Machine-learning estimates, not calculations

[ML-estimated HSE06] hexagonal BN, complex of a beryllium interstitial defect and phosphorus incorporated on the nitrogen sublattice: E_bind (neutral pair from neutral constituents, positive = bound) = 1.63 eV
[ML-predicted HSE06] cubic BAs, complex of a copper interstitial defect and gallium incorporated on the boron sublattice: E_bind (Fermi level at the valence band maximum, positive = bound) = 0.17 eV